Approximate values: calculated results with some random noise added.

With the approximate DFT-HSE06 functional, the energy barrier for migration along [0 1 0] for migration of the iron interstitial in orthorhombic yttrium trifluoride (net charge 0, unpaired electrons: 2) (remark: The lowest form's or the saddle's largest moves, in the smaller cell and then in HSE06, add up to over 0.8 Å, so HSE06's value is less sure) works out to about 0.39 eV.
Turning to AlOCl on YOBr (remark: this method failed a lab check: barrier for holes), the approximate r2SCAN+rVV10 with HSE06 band edges valence band offset Ev(YOBr) − Ev(AlOCl) amounts to 0.84 eV.
As for the F_S-Ta_Mo associate in 2H-molybdenum disulphide (P63/mmc), the minimum energy found with respect to the nearest pair for charge 0 and defect–defect distance 5.08 Å with approximate DFT-r2SCAN comes out at about 0.49 eV.
For W alloyed with Hf (T = 900 K), we find the approximate DFT-r2SCAN segregation energy at the most favourable site to be about -0.8 eV.
Density functional theory with approximate DFT-HSE06 puts the shift in band alignment of GaAs with respect to germanium for Pb_Ge at the GaAs/Ge(110) heterointerface (1.46·10¹⁴ at./cm²) at about 0.1 eV.
For the In0.9375Ga0.0625As0.0625P0.9375/In0.625Al0.375As0.8125P0.1875 heterojunction on InP(001), approximate HSE06 with spin–orbit coupling gives the valence band offset Ev(In0.9375Ga0.0625As0.0625P0.9375) − Ev(In0.625Al0.375As0.8125P0.1875) as -0.28 eV.
With approximate DFT-r2SCAN, the unrelaxed interfacial separation energy per unit area for largely disordered AuZr deposited on a-HfO2, with 4.5 O/nm² at the interface (remark: a learned potential made the glass) is 3.93 J/m².
The dopant segregation energy referenced to the bulk obtained with approximate HSE06 with spin–orbit coupling for the In-doped a-Ti0.50Si0.50/Si contact (sample 3, dopant on Si site 4 in plane 4, with 4 Si neighbors) is about -0.80 eV.
The approximate DFT-r2SCAN data give the formation energy of a vacancy for Mo migration by the vacancy mechanism in Ni (Fm-3m, fcc, on Ni's site, paired with a vacancy of Ni) as 1.43 eV.
